Estimates, from a fitted model

# ML-estimated lattice part of the thermal conductivity [W/(m K)]; ML-estimated bulk modulus [gigapascals]; ML-estimated thermal conductivity [W/(cm K)]; ML-estimated melting point T_m [K]
GeBi3AsO7 is 0.83 68 0.0111 1100
Ce0.91Fe4Sb11.17W0.8 is 1.50 100 0.0178 1300